compound	symmetry	system	method	remark	result
monolayer SnS on AuAl2(111)	-	-	ML-r2SCAN+rVV10	-	work per unit area to rigidly separate the interface 1.16 J/m²
CaSiAs2S6	P-1, No. 2	-	ML-DFT (r2SCAN)	-	ε_∞ (r2SCAN) 5.49
Fm-3m Cu(100) on Fm-3m Rh(111)	-	-	ML-r2SCAN+rVV10	this method failed a lab check	work of separation 4.11 J/m²
KDyS2	P-3m1, No. 164	-	ML-r2SCAN+rVV10	4f levels left out	predicted bandgap 2.58 eV
Sm3NS3	Pnma, No. 62	-	ML-DFT (r2SCAN)	-	lattice contribution to the thermal conductivity at 300 K (directional average, single isotope per element, r2SCAN + BTE) 2.34 W/(m·K)
Ce5Ir8	R-3m, No. 166	-	ML-r2SCAN+rVV10	-	predicted bandgap 0.00 eV
WSeS	P-6m2, No. 187	W vacancy, Δμ at the growth limit of lowest defect ΔH_f	ML-r2SCAN+rVV10 with HSE06 band edges	further charges may be stable	defect formation energy with E_F halfway between the VBM and CBM 3.54 eV
AgMg2AlTe4	I-42m	interstitial Li	an ML model of the study of a defect (r2SCAN+rVV10, against HSE06's band edges)	further charges may be stable	E_f(defect) at E_F = (E_V + E_C)/2 for the most favorable chemical potentials 0.89 eV
Ca0.5Pb0.5Zr0.25Ti0.75O3/Sr0.5Ca0.5Zr0.75Ti0.25O3 on a (001) AgNbO3 substrate	-	-	an ML model of a dielectric-dependent hybrid+SOC	this method failed a lab check	valence band offset ΔE_v (positive if lower in the second layer) 1.62 eV
1L BiOCl in contact with In (101)	-	-	ML-r2SCAN+rVV10 with HSE06 band edges	this method failed a lab check	electron Schottky barrier -0.31 eV
AlGaSb (93.75% Al)/Al0.0625Ga0.9375As0.75P0.25 on a (001) In0.125Ga0.875As substrate	-	-	ML-HSE06+SOC	this method failed a lab check	valence band offset ΔE_v (positive if lower in the second layer) 0.72 eV
Ag2CrF5	Immm, No. 71	-	ML-r2SCAN+U+rVV10	-	formation energy from the elements -2.10 eV atom⁻¹
amorphous SrO-TiO2-Nb2O5 (28.1 mol% TiO2 and 8.1 mol% Nb2O5, balance SrO)	-	-	ML-DFT (r2SCAN)	a learned potential made the glass	static dielectric constant 15.2
Hf2TiS6	C2/m, No. 12	Ru replacing Hf	ML-r2SCAN+rVV10 with HSE06 band edges	further charges may be stable	trap level E_t − E_v (0/1+) 0.45 eV
CsInI4 (001)	P21/c, No. 14	from the bulk band edges	ML-r2SCAN+rVV10	-	valence band maximum below the vacuum level 6.37 eV
Hf5Cr3	Ibam, No. 72	-	ML-DFT (r2SCAN)	-	bulk elastic modulus 98 GPa
AlAsPIrSe2	P213, No. 198	Ir interstitial	ML-hybrid DFT (HSE06)	further charges may be stable	trap level E_t − E_v (0/1+) 0.76 eV
NiSi on GaAs(110)	-	-	ML-DFT (r2SCAN)	-	areal energy density of the interface 1.31 J/m²
SrPuO4	C2/c	(111) surface	ML-RPBE	-	RPBE adsorption energy of Cl 0.41 eV
amorphous Nb59La41 oxide	-	-	ML-DFT (r2SCAN)	a learned potential made the glass	static dielectric constant 22.6
β-(Al0.75Ga0.25)2O3/β-Al0.25In0.25Ga1.5O3 on a (010) β-Ga2O3 substrate	-	-	an ML model of a dielectric-dependent hybrid+SOC	this method failed a lab check	conduction band offset ΔE_c (positive if lower in the first layer) -1.47 eV
amorphous Ge31Ga27Te42	-	-	ML-r2SCAN+rVV10	a learned potential made the glass	modulus of elasticity in tension 41.5 GPa
Y11GaW12O48	C2, No. 5	-	ML-r2SCAN+U and HSE06	-	static k value 20.0
CdSeTe (50% Te)/CdS0.1875Se0.0625Te0.75 on a (001) CdTe substrate	-	-	ML-HSE06+SOC	this method failed a lab check	conduction band offset ΔE_c (positive if lower in the first layer) 0.10 eV
P63/m Ti3Se4(10-10) on P21/c SrBiO3(010)	-	-	ML-r2SCAN+rVV10	this method failed a lab check	work of separation 2.62 J/m²
Sc5Fe5Te2Se3O30	Cc, No. 9	-	ML-r2SCAN+U	without LO-TO splitting	highest Γ-point phonon frequency 867 1/cm
Th26Co9Ni3N34	R-3m, No. 166	-	ML-DFT (r2SCAN)	-	plasma frequency 1.52 eV
NdPt2In7 (001)	I4/mmm, No. 139	-	ML-r2SCAN+rVV10	-	electron work function 3.99 eV
PbFeI2	I4/mcm, No. 140	H in an interstitial position	an ML model of the study of a defect (r2SCAN+rVV10, against HSE06's band edges)	further charges may be stable	E_f(defect) at E_F = (E_V + E_C)/2 for the most favorable chemical potentials 1.33 eV
ZnGaSnSb3 (111)	Cm, No. 8	from the bulk band edges	ML-hybrid DFT (HSE06)	-	valence band maximum below the vacuum level 4.60 eV
Bi2ZnZrS6	P-1	-	ML-r2SCAN+rVV10	-	formation energy from the elements -0.89 eV atom⁻¹
ScTaSn6	P4/mmm, No. 123	-	ML-DFT (r2SCAN)	-	plasma frequency 4.36 eV